Predictions of a model fitted to DFT for materials that may not exist:

Formula; Space group; Method; Spin splitting of the valence band [meV]
orthorhombic YAgF₄; Pnma; ML-r²SCAN with spin–orbit coupling; 0.00
monoclinic C₁₅H₁₈Br₂O₅; C2/m; ML-r²SCAN with spin–orbit coupling; 0.00
tetragonal Al₂TeS₂; I4₁md; ML-r²SCAN with spin–orbit coupling; 1.31
cubic TcC₃O₃Br; I-43m; ML-r²SCAN with spin–orbit coupling; 0.01
monoclinic Sr₂YPaN₄; P2/m; ML-r²SCAN with spin–orbit coupling; 0.00
triclinic Rb₂Si₂Ge₂Te₂PSe₉; P-1; ML-r²SCAN with spin–orbit coupling; 0.00
C18H18N2O6; C2/m; ML-r²SCAN with spin–orbit coupling; 0.00
monoclinic BaLaCsTe₃; C2/m; ML-r²SCAN with spin–orbit coupling; 0.00
monoclinic FrYZn₂WSe₂O₁₂; C2/c; ML-r²SCAN with spin–orbit coupling; 0.00
monoclinic SrAg₂ZrF₈; P2/m; ML-r²SCAN with spin–orbit coupling; 0.00
orthorhombic SrMg₂Bi₂; Fddd; ML-r²SCAN with spin–orbit coupling; 0.00
rhombohedral Zn₂Sn₇GeO₁₀; R3; ML-r²SCAN with spin–orbit coupling; 0.88